Surrogate-model predictions

formula; symmetry; case; theory; remark; result
zinc(II) oxide; -; titanium-magnesium pair (Ti_Zn–Mg_Zn); ML-predicted HSE06; shallow levels aren't counted; transition level above valence band (+2/+1) 2.31 eV
β-gallia; C2/m, no. 12; diffusion of oxygen-site bromine via oxygen vacancies, charge state +3; ML-estimated r²SCAN; -; migration barrier 2.17 eV
3C-carborundum; F-43m, no. 216; diffusion of silicon-site sulfur via silicon vacancies, charge state +2; ML-estimated r²SCAN; -; migration barrier 6.25 eV
gallium(III) nitride; -; carbon-copper pair (C_i–Cu_Ga); estimated HSE06; -; binding energy (positive if they attract) (Cu_Ga(-2) + C_i(+1) → Cu_Ga–C_i(-1)) 2.07 eV
monoclinic hafnium dioxide; P21/c, no. 14; S_i migration, charge state 0; ML-estimated r²SCAN; -; migration barrier 1.73 eV
theta-aluminium oxide; C2/m, no. 12; vacancy-calcium pair (v_O–Ca_Al); surrogate HSE06; -; binding energy (positive if they attract) (Ca_Al(-1) + v_O(+2) → Ca_Al–v_O(+1)) 2.12 eV
rutile germanium oxide; -; titanium-selenium pair (Ti_Ge–Se_O); ML-estimated HSE06; -; binding energy (positive if they attract) (Se_O(0) + Ti_Ge(0) → Se_O–Ti_Ge(0)) -0.11 eV
zinc-blende SiGe; F-43m; B on Si's site next to Be on Ge's site, an ordered alloy; ML-predicted HSE06; -; binding energy (positive if they attract) (B_Si(-1) + Be_Ge(-2) → B_Si–Be_Ge(-3)) -1.2 eV
HfZrO4; Pc; F on O's site next to interstitial Co, an ordered alloy; ML-predicted HSE06; -; binding energy (positive if they attract) (F_O(-1) + Co_i(-1) → F_O–Co_i(-2)) 0.77 eV
gallium(III) arsenide; -; hydrogen-antimony pair (H_i–Sb_Ga); ML-predicted HSE06; -; binding energy (positive if they attract) (Fermi level at mid-gap) 0.68 eV
elemental silicon; -; diffusion of silicon-site strontium via silicon vacancies, charge state -2; ML-estimated r²SCAN; -; migration barrier 2.49 eV
Co; P63/mmc; P migration by the vacancy mechanism, hcp, on Co's site, paired with a vacancy of Co; ML-r²SCAN; -; migration barrier 0.85 eV
α-quartz silicon dioxide; -; oxygen-copper pair (O_i–Cu_i); ML-predicted HSE06; -; binding energy (positive if they attract) (Cu_i(+2) + O_i(0) → Cu_i–O_i(+2)) 0.51 eV
HfSiO4; I41/amd; C on Si's site next to Zn on Hf's site; ML-predicted HSE06; shallow levels aren't counted; transition level above valence band (0/-1) 1.26 eV
WSe2; P63/mmc; Mo migration by the interstitial mechanism, bulk 2H, charge +2; estimated r²SCAN; -; migration barrier 1.34 eV
A-lanthanum(III) oxide; -; vanadium at an interstitial site paired with sodium at an interstitial site; ML-predicted HSE06; -; binding energy (positive if they attract) (Na_i(+1) + vanadium_i(+3) → Na_i–vanadium_i(+4)) -0.15 eV
monoclinic zirconium oxide; P21/c, no. 14; oxygen-scandium pair (O_i–Sc_Zr); ML-estimated HSE06; -; binding energy (positive if they attract) (Sc_Zr(-1) + O_i(0) → Sc_Zr–O_i(-1)) 0.18 eV
carbon; Fd-3m, no. 227; palladium-vacancy complex (v_C–Pd_C); ML-HSE06; -; binding energy (positive if they attract) (Fermi level at mid-gap) 9.07 eV
germanium; -; zinc-tellurium pair (Zn_Ge–Te_Ge); ML-estimated HSE06; -; binding energy (positive if they attract) (between neutral defects) 2.95 eV
aluminium nitride; -; cobalt-yttrium pair (Co_i–Y_Al); surrogate HSE06; shallow levels aren't counted; transition level above valence band (+1/0) 4.39 eV
sphalerite (zinc(II) sulfide); -; lithium-tellurium pair (Li_i–Te_S); estimated HSE06; -; binding energy (positive if they attract) (Fermi level at the valence band's top) -0.14 eV
bixbyite indium sesquioxide; Ia-3, no. 206; cobalt-yttrium pair (Co_i–Y_In); estimated HSE06; -; binding energy (positive if they attract) (Fermi level at the host's own trapped hole's level) 0.11 eV
cubic Sc2O3; Ia-3; Cu on Sc's site next to Zr on Sc's site; surrogate HSE06; shallow levels aren't counted; transition level above valence band (0/-1) 2.7 eV
cuprite dicopper oxide; Pn-3m, no. 224; Si_i migration, charge state +4; ML-predicted r²SCAN; -; migration barrier 1.15 eV
bixbyite yttrium(III) oxide; -; chlorine-aluminum pair (Cl_i–Al_Y); estimated HSE06; shallow levels aren't counted; transition level above valence band (0/-1) 2.8 eV